Machine-learning estimates, not calculations

| Crystal | Space group | Case | Functional | Remark | Result |
|---|---|---|---|---|---|
| bromellite (BeO) | - | nearest-neighbour pair of Ge on the Be sublattice and the K_i defect | ML-HSE06 | shallow levels aren't counted | +1/-1 thermodynamic level below the CBM 2.53 eV |
| bixbyite In2O3 | Ia-3 | C on O's site next to interstitial Na | ML-HSE06 | shallow levels aren't counted | +1/0 level below the conduction band minimum 0.05 eV |
| InGaZnO4 | P2/m | I on O's site next to interstitial H, an ordered alloy | ML-HSE06 | shallow levels aren't counted | +3/+2 transition level relative to the CBM (downward) 2.97 eV |
| α-Al2O3 | - | Fe-on-Al substitution with interstitial Cu as its nearest neighbour | ML-HSE06 | shallow levels aren't counted | ε(+1/0) measured down from the conduction band edge 4.43 eV |